Surrogate-model predictions

## Pm3̄m TmIn₃ (111)/P6₃mc ZnO (0001)B
ML-r²SCAN+rVV10 results
remark: this method failed a lab check: work of separation
work of separation: 2.52 J/m²

## Pm3̄m LuMg (111)/P3̄1m Ta₂N (0001)
ML-r²SCAN+rVV10 results
work of separation: 3.79 J/m²